At the ML-r2SCAN level, Tc3Au in Cmmm shows a lowest of the three principal unscreened plasma energies of 4.86 eV.

At the ML-r2SCAN+rVV10 with HSE06 band edges level, fluorine at the sulfur position in NbS3 in P-1, #2 (growth conditions giving the lowest defect formation energy) (remark: further charges may be stable) shows a charge-state +1 formation energy (E_F at the VB maximum) of 0.58 eV.

At the ML-r2SCAN level, Hf6Sc9Zn2B21 in Immm, #71 shows a 650 nm reflectance of 45.1 %.

According to ML-r2SCAN, Y7Be2Ga14NiAu7 in Cmcm has a B of 101 GPa.

According to ML-r2SCAN+rVV10, CsScCdSe3 in Cmcm, #63 (calculated at 300 K) has a heat-capacity-weighted anharmonic linewidth (% of frequency) of 2.93.

At the ML-r2SCAN level, Sc3Zr3RuTe2 in P-62m shows a root mean square (RMS) electron velocity on the Fermi surface of 2.66 ×10⁵ m/s.

According to ML-r2SCAN+rVV10, Fm-3m SnF3(111) on P63mc ZnO(0001)B, fit 2 has a minimum atom–atom distance between film and substrate of 2.00 Å.

At the ML-r2SCAN level, YAlIn4 in Cmmm, #65 shows a bare Drude plasma energy of 5.66 eV.